# Output of a DFT surrogate for real and hypothetical materials (not calculations)

When TiCe₄Rb₃Br₁₉ (space group C2) is calculated with ML-DFT-HSE06, the estimated energy gap is 2.86 eV. We ran ML-r2SCAN+rVV10 with HSE06 band edges on C2/m SrBi2O4(100) on F-43m ZnSe(110) and found that its valence-band offset (film minus the substrate) is -0.97 eV. When lutetium aluminum tantalum lanthanum oxynitride glass (Al/(Lu+Al+Ta+La) = 0.27, Ta/(Lu+Al+Ta+La) = 0.19, La/(Lu+Al+Ta+La) = 0.06, N/(N+O) = 0.55) is calculated with ML-r2SCAN with HSE06's shift (remark: a learned potential made the glass; this method failed a lab check), the estimated Tauc gap is 3.39 eV. When the (11-20) surface of K2LiCoCl6 (space group P-3m1) (from the bulk band edges) is calculated with ML-r2SCAN+U+rVV10, the ionisation energy is 7.55 eV. When LuSi deposited on InAlAs₂ (110) is calculated with ML-DFT-r2SCAN, the specific interface energy γi is 0.03 J/m². We ran ML-r2SCAN+rVV10 with HSE06 band edges on a Li-on-Ca substitution (Li_Ca) in CuYCaTeSe₂ (space group Cmcm) (at the defect's most favorable μ limit) (remark: further charges may be stable) and found that its formation energy with the Fermi level at midgap is 0.14 eV. When MgB₂ (101̄0) deposited on ZnCl₂ (100) is calculated with ML-r2SCAN+rVV10 with HSE06 band edges (remark: this method failed a lab check), the Schottky barrier Φn is 1.45 eV. We ran ML-r2SCAN+rVV10 on C₂H₂CaO₄ (space group P4₃2₁2) and found that its bulk modulus is 39.3 GPa. When YB₁₂ deposited on InGaAs₂ (001) is calculated with ML-DFT-r2SCAN, the specific interface energy γi is 1.56 J/m². When Ga₂Mg₃Si₃O₁₂ (space group Ia3̄d) is calculated with ML-DFT-r2SCAN, the Tr(κL)/3 of the isotopically pure material at 300 K (BTE, r2SCAN functional) is 2.35 W/m·K. When Pa-3 PdAs2(100) on P21/c ZrO2(110) is calculated with ML-r2SCAN+rVV10 with HSE06 band edges (remark: this method failed a lab check), the Schottky barrier Φn is 1.94 eV. When a (010)-oriented Al₂La₅AsSe₁₁ surface (space group Pm) is calculated with ML-r2SCAN+rVV10, the ionisation energy is 5.18 eV. When Ge₀.₁₃Sb₀.₂₈Te₀.₁₈Se₀.₄₁ glass is calculated with ML-r2SCAN+rVV10 (remark: a learned potential made the glass), the per-atom formation energy is -0.11 eV/atom. When Sn₀.₁₆P₀.₁₃Se₀.₇₁ glass is calculated with ML-DFT-r2SCAN (remark: a learned potential made the glass), the static dielectric constant ε0 is 12.5. We ran ML-DFT-r2SCAN on amorphous HfO₂ with a RhPt overlayer (remark: a learned potential made the glass) and found that its rigid work of separation is 1.65 J/m². When TiMnMg₁₄O₁₆ (space group Pmmm) is calculated with ML-DFT-r2SCAN, the me* is 0.39 m₀. We ran ML-r2SCAN+rVV10 on SnBe₂₅S₂₇ (space group Imm2) and found that its E_form is -1.15 eV/atom. When TiGa₃ deposited on CdZnTe₂ (001) is calculated with ML-r2SCAN with HSE06 band edges (remark: this method failed a lab check), the Schottky barrier Φn is 0.65 eV. When RbW3Cl9 (space group I41) is calculated with ML-DFT-HSE06, the ion-clamped dielectric constant is 3.90. We ran ML-B3LYP on Ti₈Ga₂SiO₂₁ (space group Imm2) and found that its static dielectric constant κ is 29.0. We ran ML-r2SCAN+rVV10 on CdCu₂P₈ (space group P2₁/c) (temperature: 300) and found that its Tr(κL)/3 of the isotopically pure material at 300 K (BTE, r2SCAN functional) is 0.98 W/m·K. We ran ML-r2SCAN+rVV10 on a film of KZnF₃ (110) on CuGaSe₂ (110) (remark: this method failed a lab check) and found that its work of separation is 0.73 J/m². We ran ML-r2SCAN+rVV10 on the Cu₃Au (111)/PdSe₂ monolayer contact and found that its unrelaxed W_sep is 1.46 J/m². When Ca3Ga3Si5Bi3O22 (space group P-1) is calculated with ML-DFT-r2SCAN, the estimated energy gap is 4.24 eV.